At the ML-r2SCAN+rVV10 with HSE06 band edges level, the PtTe–1L-BiOI interface (remark: this method failed a lab check) shows a Schottky barrier height for electrons of -0.03 eV. According to ML-r2SCAN with HSE06 band edges, an O dopant on a Bi site (O(Bi)) in Hf2RuPdBi2 [I-42d] (in the growth that favours it most) (remark: further charges may be stable) has a formation energy ΔEf with the Fermi level at the center of the bandgap of 5.41 eV. According to ML-RPBE, MnRu3O6(11-1) [P2/m] has a sulfur adsorption energy calculated with the RPBE functional of -0.66 eV. According to ML-r2SCAN, quasi-harmonic to first order, AlGaNi3Pt3 [Pm-3m] has a r2SCAN-calculated average linear thermal expansivity at T = 300 K of 10.7 ppm/°C.